At the ML-r²SCAN+U shifted to the HSE06 gap level, barium cadmium tungsten oxide (Ba3CdW2O9) in C2, #5 shows a refractive index at 589 nm of 2.26.

According to ML-r²SCAN shifted to the HSE06 gap, copper cadmium oxide (CuCdO3) in R3, #146 has a refractive index at 589 nm of 4.03.

According to ML-r²SCAN+rVV10 shifted to the HSE06 gap, Bi2WTe6O18 in P3c1 has a refractive index at 589 nm of 2.32.

According to ML-r²SCAN shifted to the HSE06 gap, NiPdF5 in C2/c has a refractive index at 589 nm of 2.27.

At the ML-r²SCAN shifted to the HSE06 gap level, cubic RbCuF3 shows a refractive index at 589 nm of 1.68.

At the ML-r²SCAN shifted to the HSE06 gap level, CaNbS2N in P2_1/c, #14 shows a refractive index at 589 nm of 3.73.

According to ML-r²SCAN shifted to the HSE06 gap, lutetium plutonium thallium fluoride (LuPu4Tl3F16) in P4/mmm, #123 has a refractive index at 589 nm of 1.71.

At the ML-r²SCAN shifted to the HSE06 gap level, KSO3Cl in P-3m1, #164 shows a refractive index at 589 nm of 1.59.

According to ML-r²SCAN+rVV10 shifted to the HSE06 gap, P2S5 in P-1, #2 has a refractive index at 589 nm of 2.39.

According to ML-r²SCAN+rVV10 shifted to the HSE06 gap, thallium mercury vanadium chloride (TlHg2VCl8) in P-1, #2 has a refractive index at 589 nm of 2.04.

According to ML-r²SCAN shifted to the HSE06 gap, cesium lithium iridium oxide (Cs3LiIrO4) in C2/c, #15 has a refractive index at 589 nm of 2.02.

At the ML-r²SCAN shifted to the HSE06 gap + SOC level, KAgC2Cl8 in P-1, #2 shows a refractive index at 589 nm of 1.84.